In0.625Al0.375P/In0.125Ga0.875As on In0.625Ga0.375P(001); ML-HSE06 + spin-orbit coupling (remark: this method failed a lab check); E_c(In0.125Ga0.875As) - E_c(In0.625Al0.375P): -0.6 eV